Surrogate-model predictions

ML-estimated HSE06 predicts that the Se_Si substitutional defect with the N interstitial as its nearest neighbour in 4H-SiC has a complex binding energy with E_F at mid-gap of 1.34 eV. ML-HSE06 predicts that the O vacancy with Li at an interstitial site as its nearest neighbour in HfO2 in Pca21 has a binding energy of the +3 complex of -0.02 eV. estimated r2SCAN predicts that migration of interstitial Ag in Al2O3 in C2/m (θ-phase, charge +2) has a hopping barrier for long-range diffusion of 0.47 eV. ML-HSE06 predicts that Ag at a Ga site paired with a Cl atom at an interstitial site in β-Ga2O3 has a binding energy evaluated at mid-gap of 1.53 eV. ML-HSE06 predicts that the complex formed by interstitial N and interstitial vanadium in GaN (gallium nitride) (remark: shallow levels aren't counted) has a transition level above valence band (+3/+2) of 0.37 eV. ML-predicted HSE06 gives a vacant Si site next to an extra, interstitial Mn atom in silicon (remark: shallow levels aren't counted) a 0/-1 level, VBM-referenced of 0.89 eV. surrogate HSE06 predicts that Be on Zr's site next to Sn on Zr's site in monoclinic ZrO2 has a binding energy for all-neutral constituents of 0.43 eV. surrogate HSE06 gives a nearest-neighbor pair of silicon in place of one zirconium atom and substitutional aluminum on the zirconium sublattice in Hf0.5Zr0.5O2 in hafnia's polar orthorhombic form, with Hf and Zr in alternate (001) planes a fixed-charge binding energy for Al_Zr(0) + Si_Zr(0) → Al_Zr–Si_Zr(0) of 0.71 eV. ML-predicted HSE06 predicts that Be on the Ti sublattice immediately neighbouring Mg at a site normally held by Ti in anatase (TiO2) has a binding energy at E_F = the host's own trapped hole's level of 0.78 eV.